Calculated results with some random noise added

Crystal & Space group & Case & Method & Result \\
\hline
α-Al2O3 & R-3c & Hf_Al-V_Al pair & approximate HSE06 & transition level below conduction band (+1/0) 7.21 eV \\
ZB InP & - & substitutional O on the P sublattice paired with substitutional P on the In sublattice & approximate HSE06 & distance of the +3/+1 level below the conduction band 0.41 eV \\
wurtzite GaN & P63mc & single N vacancy and a single Zn atom replacing Ga on neighbouring sites & approximate HSE06 & CBM-referenced depth of ε(+2/0) 2.29 eV \\
β-Si3N4 & - & C_N-V_N pair & approximate HSE06 & -2/-3 transition level relative to the CBM (downward) 0.02 eV \\